Estimates for ideal, clean interfaces

ML-predicted r2SCAN+rVV10 gives the cubic Mg2Si (110)/matlockite-type BaHCl (001) interface a work of separation of 0.58 J/m².
ML-predicted r2SCAN+rVV10 predicts that the orthorhombic ScSi (010)/rhombohedral RbTbSe2 (10-11) interface (remark: this method failed a lab check: work of separation) has a work of separation of 0.68 J/m².